Estimates for ideal, clean interfaces

NiAl(110)/Pd-ended PdCoO2(0001) interface; ML-r2SCAN+rVV10 (remark: this method has passed no lab check, and failed one on pairs that react); work of separation 4.85 J/m²
Re(0001)/quartz-structured GeO2(0001) interface; ML-r2SCAN+rVV10 (remark: this method failed a lab check: a work of adhesion's change between two substrates); work of separation 0.67 J/m²
R-3m Sb(0001) on P-3m1 Hf2N2S(0001); ML-r2SCAN+rVV10 (remark: this method failed a lab check: work of separation); work of separation 0.39 J/m²
tetragonal HgCdTe2(100) [zincblende (110)] grown on rhombohedral MgPdF6(01-12); ML-r2SCAN+rVV10; work of separation 0.56 J/m²
orthorhombic YGe(010) grown on cubic TbHg(110); ML-r2SCAN+rVV10; work of separation 1.96 J/m²
tetragonal MnPt(110) grown on rhombohedral Bi2Se3(0001); ML-r2SCAN+rVV10 (remark: this method failed a lab check: work of separation); work of separation 1.14 J/m²
cubic MgPd(111) grown on orthorhombic ZrGeTe4(010); ML-r2SCAN+rVV10 (remark: this method failed a lab check: work of separation); work of separation 1.17 J/m²
cubic Nb3Te(100) grown on tetragonal NbP(001); ML-r2SCAN+rVV10; work of separation 4.15 J/m²
Zr(0001)/MoB2(10−14) interface; ML-r2SCAN+rVV10 (remark: this method has passed no lab check, and failed one on pairs that react); work of separation 4.7 J/m²
hexagonal Hf(10-10) grown on tetragonal TaP(103); ML-r2SCAN+rVV10; work of separation 4.38 J/m²
orthorhombic Y3Ge4(001) grown on cubic Na2Te(110); ML-r2SCAN+rVV10 (remark: this method failed a lab check: work of separation); work of separation 0.87 J/m²
hexagonal Pt2Ge(11-21) grown on HfO2(210) [Pca21]; ML-r2SCAN+rVV10 (remark: this method failed a lab check: work of separation); work of separation 1.31 J/m²
Bi(0001)/WB(112) interface; ML-r2SCAN+rVV10 (remark: this method has passed no lab check, and failed one on pairs that react); work of separation 1.02 J/m²
cubic BaF2(110) grown on cubic CsAu(110); ML-r2SCAN+rVV10; work of separation 0.66 J/m²
Au(111)/NaF(110) interface; ML-r2SCAN+rVV10 (remark: this method failed a lab check: a work of adhesion's change between two substrates); work of separation 0.5 J/m²
orthorhombic Y3Ge5(011) grown on tetragonal SrTiN2(001); ML-r2SCAN+rVV10 (remark: this method failed a lab check: work of separation); work of separation 1.15 J/m²